Surrogate-model predictions

* GaSe(0001) [P63/mmc]/Gd3BiO3(001) [C2/m] interface: surrogate r²SCAN+rVV10 interface separation energy 0.61 J m-2
* LiF(100) [Fm-3m]/In4Se3(100) [Pnnm] interface: surrogate r²SCAN+rVV10 interface separation energy 0.33 J m-2
* ZnSe(100) [F-43m]/InVO4(011) [Cmcm] interface: surrogate r²SCAN+rVV10 interface separation energy 1.08 J m-2
* P6/mmm ZrB2(10-11) on Fm-3m ZrO2(111): surrogate r²SCAN+rVV10 (remark: this method failed a lab check: work of separation) interface separation energy 1.58 J m-2
* LaOCl(001) [P4/nmm]/NaCl(100) [Fm-3m] interface: surrogate r²SCAN+rVV10 interface separation energy 0.42 J m-2
* Bi(01-12) [R-3m]/V2AlC(0001) [P63/mmc] interface: surrogate r²SCAN+rVV10 interface separation energy 2.91 J m-2
* film of Ta(110) on IrO2(110): surrogate r²SCAN+rVV10 (remark: this method has passed no lab check, and failed one on pairs that react) work of interfacial separation per unit area 4.99 J m-2
* LaZn5(0001) [P6/mmm]/CuAu(001) [P4/mmm] interface: surrogate r²SCAN+rVV10 interface separation energy 3.28 J m-2
* NbRu(110) [P4/mmm]/SrMg2As2(10-11) [P-3m1] interface: surrogate r²SCAN+rVV10 (remark: this method failed a lab check: work of separation) interface separation energy 1.66 J m-2
* I4/mcm V5Si3(110) on P6/mmm LaZn5(11-21): surrogate r²SCAN+rVV10 interface separation energy 3.16 J m-2
* CaZn2As2(0001) [P-3m1]/CsF(100) [Fm-3m] interface: surrogate r²SCAN+rVV10 interface separation energy 0.39 J m-2
* ErMg(110) [Pm-3m]/Rh(110) [Fm-3m] interface: surrogate r²SCAN+rVV10 interface separation energy 4.65 J m-2
* ZnO(10-10) [P63mc]/SrCaSn(100) [Pnma] interface: surrogate r²SCAN+rVV10 interface separation energy 1.7 J m-2
* Nb(110) [Im-3m]/C(0001) [P63/mmc] interface: surrogate r²SCAN+rVV10 interface separation energy 1.2 J m-2
* Fe(110) [Im-3m]/TaO2(100) [P42/mnm] interface: surrogate r²SCAN+rVV10 interface separation energy 2.37 J m-2
* CaZnF4(001) [I41/a]/GaP(100) [F-43m] interface: surrogate r²SCAN+rVV10 interface separation energy 1.04 J m-2
* Al(111) on Ga2O3(100) (β-gallia structure): surrogate r²SCAN+rVV10 (remark: this method failed a lab check: a work of adhesion's change between two substrates) work of interfacial separation per unit area 0.81 J m-2
* Pt2B(0001) [P63/mmc]/Ti5Si3(0001) [P63/mcm] interface: surrogate r²SCAN+rVV10 interface separation energy 3.76 J m-2
* TiAl3(101) [I4/mmm]/TbZn(100) [Pm-3m] interface: surrogate r²SCAN+rVV10 interface separation energy 3.07 J m-2
* Hf3Te2(001) [I4/mmm]/Co2MnSn(100) [Fm-3m] interface: surrogate r²SCAN+rVV10 interface separation energy 1.38 J m-2
* SmRh(111) [Pm-3m]/VTc(110) [Pm-3m] interface: surrogate r²SCAN+rVV10 interface separation energy 3.74 J m-2
* SrTl(110) [Pm-3m]/TiO(201) [C2/m] interface: surrogate r²SCAN+rVV10 interface separation energy 1.57 J m-2
* Fm-3m Co2MnGa(110) on R-3m B(11-20): surrogate r²SCAN+rVV10 (remark: this method failed a lab check: work of separation) interface separation energy 3.43 J m-2
* film of Zn(0001) on B-terminated MgB2(0001): surrogate r²SCAN+rVV10 (remark: this method has passed no lab check, and failed one on pairs that react) work of interfacial separation per unit area 2.81 J m-2
* Co2Si(101) [Pnma]/Ta5B6(010) [Cmmm] interface: surrogate r²SCAN+rVV10 interface separation energy 6.11 J m-2
* film of Cr(110) on W2B(101): surrogate r²SCAN+rVV10 (remark: this method has passed no lab check, and failed one on pairs that react) work of interfacial separation per unit area 4.59 J m-2
* Nb(110) [Im-3m]/Ba3SnO(100) [Pm-3m] interface: surrogate r²SCAN+rVV10 interface separation energy 1.79 J m-2
* Fm-3m Rh(100) on P-43n Ag3PO4(100): surrogate r²SCAN+rVV10 (remark: this method failed a lab check: work of separation) interface separation energy 2.22 J m-2
* Pb3O4(100) [Pbam]/CuBr(110) [F-43m] interface: surrogate r²SCAN+rVV10 interface separation energy 0.43 J m-2
* TiRe(100) [Pm-3m]/InBr(010) [Cmcm] interface: surrogate r²SCAN+rVV10 (remark: this method failed a lab check: work of separation) interface separation energy 1.63 J m-2
* C2/m TaSb2(20-1) on P63mc CdSe(11-20): surrogate r²SCAN+rVV10 (remark: this method failed a lab check: work of separation) interface separation energy 0.45 J m-2
* CsGeI3(11-20) [R3m]/AcOBr(001) [P4/nmm] interface: surrogate r²SCAN+rVV10 interface separation energy 0.18 J m-2